Machine-learning estimates, not calculations

When a film of VB2(10-12) on ScAl3(100) is calculated with ML-r2SCAN+rVV10, the interface separation energy is 4.08 J/m^2.
We ran ML-r2SCAN+rVV10 on a film of PaAs2(001) on Zr2InN(0001) and found that its interface separation energy is 3.19 J/m^2.
We ran ML-r2SCAN+rVV10 on a film of MoP(0001) on InSb(111)A (remark: this method failed a lab check: work of separation) and found that its interface separation energy is 3.07 J/m^2.
We ran ML-r2SCAN+rVV10 on a film of Rh(110) on TiO2(101) [I4_1/amd] (remark: this method failed a lab check: work of separation) and found that its interface separation energy is 1.43 J/m^2.